Surrogate-model predictions for possibly hypothetical materials (not simulated directly):

We ran ML-r2SCAN meta-GGA on CuCr2As2S4 in P3m1 and found that its K$_{0}$ is 64 GPa.